{"compound": "tetragonal Sr₂ZnO₂I₂", "space_group": "I4/mmm", "method": "ML-r2SCAN meta-GGA", "electron density of states mass [m_e]": 0.36}
{"compound": "ScMgRh4B2", "space_group": "P4/mmm", "method": "ML-r2SCAN meta-GGA", "elastic constant (C44) [GPa]": 85.6}
{"compound": "hexagonal LaMgPb", "space_group": "P6̄2m", "method": "ML-r2SCAN meta-GGA", "Debye temperature [K]": 226}
{"compound": "monoclinic ordered Hf₀.₅Zr₂.₅C₂", "space_group": "C2/m", "method": "ML-r2SCAN meta-GGA", "plasmonic quality −ε1/ε2 at 633 nm": 0.02}
{"compound": "Y2Zn2SrSi", "space_group": "Pmmn", "method": "ML-r2SCAN meta-GGA", "permittivity at 633 nm (ε1)": -3.5}
{"compound": "ScZrRh4Al2", "space_group": "P4/mmm", "method": "ML-r2SCAN meta-GGA", "mean sound speed [km/s]": 3.06}
{"compound": "Sc4Co4Cu2Ni2B", "space_group": "P4/mmm", "method": "ML-r2SCAN meta-GGA", "magnetic moment [μB per atom]": 0.001}
{"compound": "Ca2Pd3In2", "space_group": "R3m", "method": "ML-r2SCAN meta-GGA", "mean interband ε2 from 800 to 2500 nm": 35.1}
{"compound": "rhombohedral CaP₂RhW₃O₁₆", "space_group": "R3̄m", "method": "ML-r²SCAN+rVV10", "Young's modulus [GPa]": 167}
{"compound": "Ni9PtGe2", "space_group": "P4/mmm", "method": "ML-r2SCAN meta-GGA", "resistivity times mean free path along best axis [×10⁻¹⁶ Ω m²]": 11.0}
{"compound": "SrO (100)/Ca₂Si (100) interface, fit 2", "method": "ML-r²SCAN+rVV10", "interface dipole [eV]": -1.54}
{"compound": "triclinic BaSrLiCuS₂", "space_group": "P1", "system": "300 K", "method": "ML-r2SCAN meta-GGA", "lattice thermal conductivity (c) [W/(m K)]": 1.78}
{"compound": "triclinic C₂₂Li₁₆N₂O₁₂", "space_group": "P1̄", "method": "ML-r²SCAN+rVV10 shifted to the HSE06 gap", "onset of direct absorption at 1 per μm [eV]": 2.99}
{"compound": "tetragonal HfIrPd₂", "space_group": "P4/mmm", "method": "ML-r2SCAN meta-GGA", "formation energy with spin-orbit coupling [eV/atom]": -0.73}
{"compound": "orthorhombic AlCaZn₁₀", "space_group": "Pmmm", "method": "ML-r2SCAN meta-GGA", "least unscreened plasma energy over polarisations [eV]": 5.42}
{"compound": "Pm-3m YMg(100) on Pm-3m SrTl(111)", "method": "ML-r²SCAN+rVV10", "shortest distance across [Å]": 3.06}
{"compound": "trigonal ordered WTe₀.₅Se₁.₅", "space_group": "P3m1", "method": "ML-r²SCAN+rVV10 and r²SCAN", "largest shear d [pC/N]": 2.02}
{"compound": "double perovskite La₂ZnPtO₆", "method": "ML-DD-r²SCANH with spin-orbit coupling", "excess of the least direct gap over the band gap by DD-r2SCANH [eV]": 0.029}
{"compound": "orthorhombic Ga₄S₈I₃F", "space_group": "Pmn2₁", "method": "ML-r²SCAN shifted to the HSE06 gap", "direct absorption at 589 nm [per μm]": 0.0}
{"compound": "tetragonal Fr₂Nb₃I₆Br₁₀", "space_group": "P4̄", "method": "ML-r²SCAN+rVV10", "distance to the next valence band [eV]": 0.463}
{"compound": "SnGe7", "space_group": "P-43m", "method": "ML-r2SCAN meta-GGA", "vibrational free energy (1000 K) [meV/atom]": -386}
{"compound": "HfV3Sb2", "space_group": "Immm", "method": "ML-r2SCAN meta-GGA", "absorption of a small sphere in water (400 to 700 nm) [μm²/μm³]": 12.1}
{"compound": "orthorhombic YCuSe₂", "space_group": "P2₁2₁2₁", "method": "ML-r²SCAN shifted to the HSE06 gap", "refractive index at 589 nm (along c)": 3.24}
{"compound": "Cs3LiMn2F8", "space_group": "P-3m1", "method": "ML-r²SCAN+rVV10 shifted to the HSE06 gap", "direct absorption at 589 nm [per μm]": 0.0}
{"compound": "orthorhombic Ta₁₃Nb₃Hg₃Pd₂", "space_group": "Amm2", "method": "ML-r2SCAN meta-GGA", "highest plasma frequency [eV]": 3.79}
{"compound": "monoclinic K₅TcO₆", "space_group": "C2/m", "method": "ML-r²SCAN + spin-orbit coupling", "conduction spin splitting [meV]": 0.0}
{"compound": "HfCoGe", "space_group": "F-43m", "method": "ML-r2SCAN meta-GGA", "hydrostatic bulk modulus [GPa]": 150}
{"compound": "monoclinic Fr₃IrF₇", "space_group": "Cm", "method": "ML-r2SCAN meta-GGA", "largest clamped film e31f [C/m²]": 0.114}
{"compound": "trigonal Ba₂Pd₁₂Ti₇", "space_group": "P3̄", "method": "ML-r2SCAN meta-GGA", "volume [Å³ per atom]": 18.1}
{"compound": "orthorhombic Cr₂CuGe", "space_group": "Cmcm", "method": "ML-r2SCAN meta-GGA", "lowest plasma frequency [eV]": 1.86}
{"compound": "monoclinic Ag₂MnO₃", "space_group": "C2/c", "method": "ML-r²SCAN shifted to the HSE06 gap", "birefringence at long wavelengths": 0.142}
{"compound": "RbGaP4O12", "space_group": "C2/m", "method": "ML-r2SCAN meta-GGA", "vibrational free energy (600 K) [meV/atom]": -4}